compound & space group & theory & reflectance (650 nm) [%] \\
\hline
tetragonal Cu$_{2}$Ho$_{2}$In & P4/mbm & ML-r2SCAN & 54.4 \\
LaZnCu & C2/m & ML-r2SCAN & 62.6 \\
tetragonal Al$_{7}$Hg$_{2}$Sc$_{3}$Zn$_{16}$ & P4/mmm & ML-r2SCAN & 66.9 \\
AlGa2Ag6Sn3 & C2 & ML-r2SCAN & 75.3 \\
tetragonal LaSSn & I4/mmm & ML-r2SCAN & 44.7 \\
Ca2Pd4GaGe3 & P-4m2 & ML-r2SCAN & 71.9 \\
rhombohedral Al$_{3}$CaPd$_{4}$ & R$\bar{3}$m & ML-r2SCAN & 72.5 \\
Ba6Sc6Cu3Ni11Ge6P8 & Pmm2 & ML-r2SCAN & 46.7 \\
hexagonal AgSiZr$_{2}$ & P6$_{3}$/mmc & ML-r2SCAN & 49.8 \\
monoclinic AuIn$_{2}$Pd$_{3}$ & P2/m & ML-r2SCAN & 63.5 \\
Ga5N & P-62m & ML-r2SCAN & 74.2 \\
orthorhombic Ge$_{2}$YZn$_{2}$ & Cmcm & ML-r2SCAN & 59.0 \\
monoclinic Ga$_{4}$Ni$_{2}$Pd$_{3}$ & C2/m & ML-r2SCAN & 56.8 \\
Y5HfZnN5 & Cm & ML-r2SCAN & 45.3 \\
tetragonal AlAuCu$_{4}$ & P4/mmm & ML-r2SCAN & 84.9 \\
tetragonal BIrNTi & P4/nmm & ML-r2SCAN & 44.9 \\
rhombohedral BaCuGeP & R$\bar{3}$m & ML-r2SCAN+rVV10 & 39.0 \\
Hf4Zr6Ta5Ti5N20 & P-3m1 & ML-r2SCAN & 82.7 \\
cubic CrGeNi$_{2}$ & F$\bar{4}$3m & ML-r2SCAN & 48.9 \\
monoclinic SbTe$_{3}$Y$_{4}$ & C2/m & ML-r2SCAN+rVV10 & 16.9 \\
monoclinic P$_{4}$Sc$_{2}$ZnZr & P2/m & ML-r2SCAN & 45.6 \\
rhombohedral Ag$_{3}$Hf$_{4}$Mg$_{3}$Zn$_{2}$ & R3m & ML-r2SCAN & 58.2 \\
orthorhombic AlCu$_{3}$Sr$_{4}$ & Pmm2 & ML-r2SCAN & 63.4 \\
CaFe2Ga2 & P4/nmm & ML-r2SCAN & 60.6 \\
L12-ordered Au$_{3}$Cu & - & ML-r2SCAN & 78.0 \\
tetragonal Fe$_{7}$Ir$_{24}$Li & I4/mmm & ML-r2SCAN & 72.6 \\
V2W3In & C2/m & ML-r2SCAN & 56.2 \\
tetragonal C$_{10}$Ga$_{4}$MgTa$_{11}$Ti$_{2}$ & P4mm & ML-r2SCAN & 52.7 \\
tetragonal NiPt$_{4}$Y$_{5}$ & P4/mmm & ML-r2SCAN & 55.5 \\
tetragonal Ba$_{3}$YZn$_{4}$ & P4/mmm & ML-r2SCAN & 55.7 \\
monoclinic InNZr$_{4}$ & P2/m & ML-r2SCAN & 53.8 \\
tetragonal InNbZn$_{2}$ & P4/mmm & ML-r2SCAN & 43.5 \\